Estimated by a model fitted to DFT

formula	theory	remark	result
Y2BiO2(001) deposited on Ti3AlC(100)	surrogate r2SCAN+rVV10	-	work of separation per unit area 2.32 J/m2
TaSb2(10-1) deposited on TiIr3(100)	surrogate r2SCAN+rVV10	-	work of separation per unit area 3.08 J/m2
P63/mmc Co(0001) on Cmcm Ca3VN3(001)	surrogate r2SCAN+rVV10	this method failed a lab check: work of separation	work of separation per unit area 1.92 J/m2
TaP(001) deposited on ZnO(10-10)	surrogate r2SCAN+rVV10	this method failed a lab check: work of separation	work of separation per unit area 2.94 J/m2
hexagonal NbN(10-10) deposited on ZnTe(110)	surrogate r2SCAN+rVV10	this method failed a lab check: work of separation	work of separation per unit area 0.47 J/m2
Fd-3m HfW2(100) on F-43m ZnS(100)	surrogate r2SCAN+rVV10	this method failed a lab check: work of separation	work of separation per unit area 3.63 J/m2
PdTe(10-11) deposited on Sr3SiO(100)	surrogate r2SCAN+rVV10	this method failed a lab check: work of separation	work of separation per unit area 1.52 J/m2
P63/mmc PdTe(10-10) on Fd-3m Ge(110)	surrogate r2SCAN+rVV10	this method failed a lab check: work of separation	work of separation per unit area 1.6 J/m2
C2/m CuNbO3(110) on F-43m YPtSb(100)	surrogate r2SCAN+rVV10	-	work of separation per unit area 1.45 J/m2
HfB2(0001) deposited on PdCoO2(01-12)	surrogate r2SCAN+rVV10	-	work of separation per unit area 4.44 J/m2
Th2N2Te(101) deposited on Ga2Te5(100)	surrogate r2SCAN+rVV10	-	work of separation per unit area 0.59 J/m2
Fm-3m NbN(100) on R-3m Ca2PI(10-14)	surrogate r2SCAN+rVV10	this method failed a lab check: work of separation	work of separation per unit area 0.73 J/m2
Fm-3m HgF2(111) on Fm-3m SrF2(111)	surrogate r2SCAN+rVV10	-	work of separation per unit area 1.17 J/m2
TiAl(101) on top of CrB-structured NbB(010)	surrogate r2SCAN+rVV10	this method has passed no lab check, and failed one on pairs that react	interface separation energy 4 J/m2
LaCd(111) deposited on Ru(0001)	surrogate r2SCAN+rVV10	-	work of separation per unit area 3.08 J/m2
TbAs(100) deposited on InP(110)	surrogate r2SCAN+rVV10	this method failed a lab check: work of separation	work of separation per unit area 0.87 J/m2
Ho(10-10) deposited on V3Sb(100)	surrogate r2SCAN+rVV10	-	work of separation per unit area 3.06 J/m2
Fm-3m Pt(111) on Pnma Rb2ZnCl4(011)	surrogate r2SCAN+rVV10	this method failed a lab check: work of separation	work of separation per unit area 0.52 J/m2
Cr(110) on top of calcium hexaboride-structured YB6(111)	surrogate r2SCAN+rVV10	this method has passed no lab check, and failed one on pairs that react	interface separation energy 3.44 J/m2
Ni(111) on top of orthorhombic perovskite-structured CaSnO3(001)	surrogate r2SCAN+rVV10	this method failed a lab check: a work of adhesion's change between two substrates	interface separation energy 2.12 J/m2
I4/mmm HfH2(101) on Pnma BaSi2O5(100)	surrogate r2SCAN+rVV10	this method failed a lab check: work of separation	work of separation per unit area 0.34 J/m2
W2C(010) deposited on LiPb(10-11)	surrogate r2SCAN+rVV10	-	work of separation per unit area 2.6 J/m2
Li(110) deposited on Sr3SiO(010)	surrogate r2SCAN+rVV10	this method failed a lab check: work of separation	work of separation per unit area 1.02 J/m2
Fd-3m ZrMo2(111) on P212121 Ag2GeO3(010)	surrogate r2SCAN+rVV10	this method failed a lab check: work of separation	work of separation per unit area 4.34 J/m2
CdTe(110) deposited on AgScO2(01-12)	surrogate r2SCAN+rVV10	-	work of separation per unit area 0.64 J/m2
Ta(110) on top of FeB-structured HfSi(210)	surrogate r2SCAN+rVV10	this method has passed no lab check, and failed one on pairs that react	interface separation energy 4 J/m2
V3Si(110) deposited on Ni3S2(01-12)	surrogate r2SCAN+rVV10	-	work of separation per unit area 4.66 J/m2
P21/c BaO2H2(001) on R-3 BiI3(0001)	surrogate r2SCAN+rVV10	-	work of separation per unit area 0.26 J/m2
R-3m LiPb(01-12) on I-42d CuAlS2(110)	surrogate r2SCAN+rVV10	this method failed a lab check: work of separation	work of separation per unit area 0.61 J/m2
W5Si3(110) deposited on LaZn5(0001)	surrogate r2SCAN+rVV10	-	work of separation per unit area 3.46 J/m2
trigonal SiO2(01-11) deposited on Ca3SnO(110)	surrogate r2SCAN+rVV10	-	work of separation per unit area 2.38 J/m2
Pd(100) deposited on TmIn3(100)	surrogate r2SCAN+rVV10	-	work of separation per unit area 3.92 J/m2